Estimates for ideal, clean interfaces

estimated r²SCAN+rVV10 gives Ca3WO6(001) covered by Ag(100) (remark: this method failed a lab check: work of separation) a separation work of 0.9 J/m^2. estimated r²SCAN+rVV10 gives Zr9S2(001) covered by Mo3Ge(100) a separation work of 4.5 J/m^2.